ML-HSE predicts that the (120) surface plane of LaBiOS2 (Pmn21) (from the bulk band edges) has an IP of 5.28 eV.
ML-HSE gives the (001) surface plane of Sr2Y2(Ga2O5)(GaO3)2 (P-1) (from the bulk band edges) an IP of 6.61 eV.
ML-r²SCAN gives the (110) surface of Ba2ZrV4PtO16 (I-42m) (from the bulk band edges) an IP of 7.12 eV.
ML-r²SCAN+rVV10 predicts that the (211) surface of Rb2RuCl6 (Fm-3m) (from the bulk band edges) has an IP of 6.10 eV.
ML-HSE predicts that the (001) surface plane of KSmW2O8 (C2/c) (from the bulk band edges) (remark: 4f levels left out) has an IP of 8.36 eV.
ML-HSE gives the (010) surface plane of Cu9O2(AsO4)4(OH)2 (P-1) (from the bulk band edges) an IP of 7.94 eV.
ML-r²SCAN predicts that the (010) surface plane of Li6Y3Al5SiS13 (Cc) (from the bulk band edges) has an IP of 4.84 eV.
ML-HSE predicts that the (112) surface plane of KMgVO4 (Cmcm) (from the bulk band edges) has an IP of 7.80 eV.
ML-HSE gives the (11-2) surface plane of Ag2CoV2S6 (C2/m) (from the bulk band edges) an IP of 6.23 eV.
ML-r²SCAN gives the (312) surface plane of PdF2-type MgF2 (from the bulk band edges) an IP of 9.92 eV.
ML-HSE predicts that the (11-1) surface plane of monoclinic GdNbO4 (from the bulk band edges) has an IP of 6.41 eV.
ML-HSE predicts that the (1-23) surface plane of MoTiF6 (P-1) (from the bulk band edges) has an IP of 6.11 eV.
ML-r²SCAN+rVV10 predicts that the (011) surface plane of Mn2HfSe4 (P2/c) (from the bulk band edges) has an IP of 5.35 eV.
ML-HSE predicts that the (001) surface plane of Sr2CdAsP (Cmc21) (from the bulk band edges) has an IP of 3.53 eV.
ML-r²SCAN+rVV10 gives the (113) surface plane of ordered Mg0.5Zn0.5Se (P-4m2) (from the bulk band edges) an IP of 6.27 eV.
ML-HSE gives the (10-1) surface of CoMn(PO4)2 (P21/m) (from the bulk band edges) an IP of 9.02 eV.